Estimates, from a fitted model

# ML-estimated band gap energy [eV]; ML-estimated thermal conductivity [W/(m K)]; ML-estimated formation enthalpy per atom [eV/atom]; ML-estimated hardness H [HV]
Cd$_{0.86}$Zn$_{0.14}$S is 2.54 5.6 -0.81 140
MoCd$_3$S is 0.51 1.63 -0.17 230
Pn-3m Cu$_{1.98}$Zn$_{0.02}$O is 2.25 4.77 -0.59 200
Zn0.4Mg0.6O is 5.32 6.8 -2.59 800
In$_{0.63}$Ga$_{0.37}$N is 1.54 31.2 -0.30 1000
R-3m DyRbSe$_2$ is 3.06 2.19 -1.97 160
Li0.1Na0.9AsSe2 is 1.72 0.80 -0.61 90
Sr$_{0.9}$Eu$_{0.1}$Mn$_2$As$_2$ is 0.82 3.65 -0.80 350